Predictions of a model fitted to DFT for real and hypothetical materials

When Te3P4 (Pm-3m, No. 221) is calculated with ML-DFT-PBEsol, the shear modulus μ is 26 GPa. When Y6In2TiN (I-42m, No. 121) is calculated with ML-DFT-r2SCAN, the shear modulus μ is 42 GPa.